Surrogate-model predictions

Q: What does ML-predicted r2SCAN+rVV10 give for Pmmn CuTe(001) on P63mc CdS(11-20) (remark: this method failed a lab check: work of separation)?
A: The work of separation is 0.24 J/m².

Q: What does ML-predicted r2SCAN+rVV10 give for a film of aluminum antimonide (111)B on RbSmSe₂(0001)?
A: The work of separation is 0.38 J/m².

Q: What does ML-predicted r2SCAN+rVV10 give for a film of Ba₃TiS₅(001) on magnesium silicon arsenide (001)?
A: The work of separation is 1.21 J/m².

Task: estimate the ML-predicted r2SCAN+rVV10 result for RuAl(110) on TiC(110) (rock salt structure) (remark: this method has passed no lab check, and failed one on pairs that react).
Answer: work of separation 4.61 J/m²

Q: What does ML-predicted r2SCAN+rVV10 give for a film of molybdenum phosphide (0001) on boron suboxide (0001) (remark: this method failed a lab check: work of separation)?
A: The work of separation is 4.28 J/m².

Task: estimate the ML-predicted r2SCAN+rVV10 result for a film of zinc metasilicate (100) on Mg₄Nb₂O₉(0001).
Answer: work of separation 2.27 J/m²

Task: estimate the ML-predicted r2SCAN+rVV10 result for a film of molybdenum disilicide (101) on platinum digermanide (010).
Answer: work of separation 2.51 J/m²

Q: What does ML-predicted r2SCAN+rVV10 give for a film of LiGa(111) on hafnium digermanide (010)?
A: The work of separation is 1.43 J/m².

Task: estimate the ML-predicted r2SCAN+rVV10 result for a film of ZrRu(111) on nickel monoboride (111).
Answer: work of separation 4.29 J/m²

Task: estimate the ML-predicted r2SCAN+rVV10 result for a film of copper diselenide (101) on tin monoxide (001) (remark: this method failed a lab check: work of separation).
Answer: work of separation 0.27 J/m²

Q: What does ML-predicted r2SCAN+rVV10 give for a film of silicon ditelluride (0001) on rhenium(10-11)?
A: The work of separation is 2.86 J/m².

Q: What does ML-predicted r2SCAN+rVV10 give for a film of hexagonal carbon(0001) on ScNi₂(100)?
A: The work of separation is 1.13 J/m².